# Neural-network predictions for possibly hypothetical materials (not simulated directly)

Calculations on double perovskite HoO6RuSr2 with ML-DFT-r2SCAN yield an elastic constant C11 of 238 GPa.

With ML-DFT-r2SCAN, we obtain for As2Mg2OSr2 (C2/m) an elastic constant C11 of 112 GPa.

With ML-DFT-r2SCAN, we obtain for V2CAs (P63/mmc) an elastic constant C11 of 340 GPa.

Calculations on CrRh3As2 (Cmmm) with ML-DFT-r2SCAN yield an elastic constant C11 of 270 GPa.

With ML-r2SCAN+rVV10, we obtain for BaHfP2 (R-3m) an elastic constant C11 of 142 GPa.

With ML-DFT-r2SCAN, we obtain for Fe3KNaSe2 (R3m) an elastic constant C11 of 67 GPa.

With ML-DFT-r2SCAN, we obtain for Yb2MnGe6 (C2/m) an elastic constant C11 of 126 GPa.

With ML-DFT-r2SCAN, we obtain for As5CoFe4Li4 (P4/n) an elastic constant C11 of 96 GPa.

Calculations on As4Bi8La6Pd9Y3 (I-43d) with ML-r2SCAN+rVV10 yield an elastic constant C11 of 131 GPa.

With ML-DFT-r2SCAN, we obtain for Ga2Hf9P2V3 (C2) an elastic constant C11 of 239 GPa.

With ML-DFT-r2SCAN, we obtain for AgBi3 (Pmmn) an elastic constant C11 of 74 GPa.

With ML-DFT-r2SCAN, we obtain for AuGa2Ni4Y (R-3m) an elastic constant C11 of 218 GPa.